Estimates for ideal, clean interfaces

Compound & Theory & Remark & Interface separation energy [J/m^2] \\
\hline
Rb2PtCl6(111) covered by Zr3Al3C5(0001) & ML-r²SCAN+rVV10 & this method failed a lab check: work of separation & 1.6 \\